Compound & Space group & Case & Theory & Result \\
\hline
Mo₂Pr₂O₃ & #14 & (011) face & ML-RPBE & E_ads(O) from RPBE -1.80 eV \\
Ca5O4S & R-3m & (10-11) surface & an ML model of the study of adsorption in HSE06 (starting from r2SCAN's structures) & E_ads of CO (HSE06) -0.72 eV \\
Ti₃Ni₂Ge₅Rh₅ & #65 & (021) face & ML-RPBE & E_ads(C) from RPBE 2.15 eV \\
Ti4GaC2 & Pmma & (001) surface & an ML model of the study of adsorption in HSE06 (starting from r2SCAN's structures) & energy of sulfur adsorption with the Heyd–Scuseria–Ernzerhof (HSE06) functional -3.53 eV \\